ML-r2SCAN with HSE06 band edges gives interstitial Zr in Ba2ZrO4 (I4/mmm) (in the growth that favours it most) (remark: further charges may be stable) a charge-state +2 formation energy (E_F at the VB maximum) of -2.85 eV.
ML-r2SCAN+rVV10 predicts that Ag1 F8 H4 Li1 (Ama2, no. 40) has a magnetic moment of 0.001 μB per atom.
ML-r2SCAN meta-GGA gives B3 Ir1 Nb1 (Cmcm, no. 63) a single-crystal elastic constant C11 of 505 GPa.
ML-r2SCAN meta-GGA predicts that Fe₀.₅₁Y₀.₂B₀.₂₉ glass (remark: a learned potential made the glass) has a mean bond length of 2.621 angstrom.